# Approximate values from a learned model (not calculations)

At the ML-r²SCAN level, monoclinic PoOF2 in P2_1, no. 4 (remark: without LO-TO splitting) shows a highest Γ-point phonon frequency of 674 1/cm.
At the ML-r2SCAN+rVV10 with HSE06 band edges level, monolayer SnS2 on RhTe2 (remark: this method failed a lab check) shows a φ_Bn of 0.29 eV.
At the ML-r²SCAN level, a-Co75B10P9Ti6 (remark: a learned potential made the glass) shows a density (d) of 7.97 g/cm^3.
According to ML-r2SCAN+rVV10 with HSE06 band edges, the c-BN (110)/trigonal Pr2O2Se (01-11) heterojunction (remark: 4f levels left out) has an E_v(film) - E_v(substrate) of -1.58 eV.
According to ML-r²SCAN, a neutral C vacancy in Nb9Ge3W4C5 in Cmcm (C-rich) has an E_f of 0.96 eV.
According to ML-HSE06, orthorhombic La2Y2As3S in Amm2, no. 38 has a predicted bandgap energy of 0.00 eV.
According to ML-HSE06, monoclinic K3PaCl7 in Cm, no. 8 has a predicted bandgap energy of 3.19 eV.
According to ML-r2SCAN, quasi-harmonic to first order, orthorhombic TcNiO3 in Cmcm, no. 63 has a r²SCAN orientation-averaged coefficient of linear thermal expansion at room temperature of 6.1 ppm/K.